Approximate values from a learned model.

ML-DFT (r2SCAN) run on Al5Fe2O12 (C2/m, monoclinic), (11-1)-oriented surface finished: ionization energy = 7.3 eV
ML-r²SCAN+rVV10 run on Y9AlGe3S21 (R3) finished: shear modulus = 29 GPa
ML-r²SCAN+rVV10 run on Ta0.75Hf0.25O2.375 glass (remark: a learned potential made the glass) finished: density = 8.0 g/cm³
ML-r²SCAN+rVV10 run on La0.76Al0.24OxNy glass (N/(N+O) = 0.32) (remark: a learned potential made the glass) finished: density = 5.7 g/cm³
ML-DFT (r2SCAN) run on barium cadmium niobate (P-3m1, trigonal), (12-34)-oriented surface finished: surface energy = 1.0 J/m²
ML-DFT (r2SCAN) run on glassy Fe59Ga12P20Zr9 (remark: a learned potential made the glass) finished: formation energy = -0.2 eV/atom
ML-r²SCAN+rVV10 with HSE06 band edges run on Bi(01-12)/single-layer PdS2 (remark: this method failed a lab check) finished: electron barrier = 0.5 eV
ML-DFT (r2SCAN) run on largely disordered Zr3Tl electrode on ZrO2 (remark: a learned potential made the glass) finished: unrelaxed work of separation = 3.9 J/m²
ML-r²SCAN with hybrid band edges run on Ra0.8Al0.2O1.1–4H-SiC interface (remark: a learned potential made the glass; this method failed a lab check) finished: electron barrier = -0.1 eV
ML-HSE06 + spin-orbit coupling run on GaAs/GaP heterojunction, pseudomorphic on GaAs(001) (remark: this method failed a lab check) finished: hole barrier from the first layer into the second = 0.3 eV
ML-r²SCAN+rVV10 run on stannite copper cadmium germanium sulfide, V_Cu⁰ center, Cu-rich limit finished: formation energy = 0.5 eV
ML-DFT (r2SCAN) run on Sr4Al8BiIr4Au5 (P-4m2, tetragonal) finished: plasma frequency = 3.8 eV
ML-r²SCAN+rVV10 run on C2/c Ba2ZnO3(001) on R3c BiFeO3(11-20) (remark: this method failed a lab check) finished: work of separation = 1.7 J/m²
ML-r²SCAN+rVV10 with HSE06 band edges run on CoSi(111) (P213)/ZnS(0001)A (P63mc) [4H polytype] contact (remark: this method failed a lab check) finished: electron barrier = 1.8 eV
ML-DFT (r2SCAN) run on A15 chromium metal, dilute Bi dopant finished: heat of solution from its element = 3.5 eV
ML-r²SCAN+rVV10 run on Ba2CaC6O6N6 (P1, triclinic) finished: hole mass = 9 m_e